Estimates, from a fitted model

By comparison, the ML-estimated linear thermal expansion coefficient of Co3.3Si0.94B0.06 is 5.5 10⁻⁶/K.
Typical value at room temperature, ML-estimated thermal expansion coefficient of B1.45Fe0.55O3: 5.8 10⁻⁶/K
Note that the room-temperature ML-estimated linear thermal expansivity of I0.06Ar0.94 is 50 10⁻⁶/K.